Rough figures, taken from calculations and perturbed at random.

The valence band discontinuity ΔEv (positive if higher in CaSnF6) for a CaSnF6(11-20) (R-3)/YPO4(110) (I4_1/amd) stack, according to approximate r2SCAN+rVV10 with HSE06 band edges, is -2.55 eV.
What does approximate r2SCAN+rVV10 with HSE06 band edges give for the valence band discontinuity ΔEv (positive if higher in GaSb) of a GaSb(100) (F-43m)/SrS2(001) (I4/mcm) stack? 0.12 eV.
Evaluating the valence band discontinuity ΔEv (positive if higher in InSe) for an InSe(0001) (P6_3/mmc)/CaAl4O7(100) (C2/c) stack with approximate r2SCAN+rVV10 with HSE06 band edges gives 1.88 eV.
Using approximate r2SCAN+rVV10 with HSE06 band edges, we find that the valence band discontinuity ΔEv (positive if higher in RuAs2) for a RuAs2(010) (Pnnm)/BiAlO3(11-20) (R3c) stack is about 1.67 eV.
Approximate r2SCAN+rVV10 with HSE06 band edges puts the valence band discontinuity ΔEv (positive if higher in InAs) for F-43m InAs(100) on P4/nmm ThOS(001) at 1.98 eV.
Within the approximate r2SCAN+rVV10 with HSE06 band edges approximation, the valence band discontinuity ΔEv (positive if higher in SnO2) for P42/mnm SnO2(100) on Cmc21 ZrGeTe4(010) takes the value about -2.8 eV.
Property: valence band discontinuity ΔEv (positive if higher in BN); system: F-43m BN(110) on Cmc21 K2Se3(010); approximate r2SCAN+rVV10 with HSE06 band edges value: -1.4 eV.
In approximate r2SCAN+rVV10 with HSE06 band edges, the valence band discontinuity ΔEv (positive if higher in GaN) associated with a GaN(10-10) (P6_3mc)/Sb2TeSe2(0001) (R3m) stack is -0.84 eV.
Evaluating the valence band discontinuity ΔEv (positive if higher in BiOCl) for a BiOCl(001) (P4/nmm)/La2Sn2O7(100) (Fd-3m) stack with approximate r2SCAN+rVV10 with HSE06 band edges gives about -1.0 eV.
We consider a LaSeF(0001) (P6_3/mmc)/RbSmS2(0001) (R-3m) stack (remark: 4f levels left out), for which the approximate r2SCAN+rVV10 with HSE06 band edges valence band discontinuity ΔEv (positive if higher in LaSeF) is about 0.4 eV.
System: a FeGa3(101) (P4_2/mnm)/LiO(10-12) (P6_3/mmc) stack; functional: approximate r2SCAN+rVV10 with HSE06 band edges; valence band discontinuity ΔEv (positive if higher in FeGa3): 2.1 eV.
The valence band discontinuity ΔEv (positive if higher in MnTe) that approximate r2SCAN+rVV10 with HSE06 band edges assigns to a MnTe(0001) (P6_3/mmc)/La2O2Se(0001) (P-3m1) stack is about -0.6 eV.
The short answer is that the approximate r2SCAN+rVV10 with HSE06 band edges valence band discontinuity ΔEv (positive if higher in YSF) for an YSF(0001) (P6_3/mmc)/Zn3Mo2O9(001) (P2_1/m) stack is 1.8 eV.
The entry for an YTaO4(001) (P2/c)/Ho2O3(100) (Ia-3) stack (remark: 4f levels left out) records the approximate r2SCAN+rVV10 with HSE06 band edges valence band discontinuity ΔEv (positive if higher in YTaO4) as -0.9 eV.
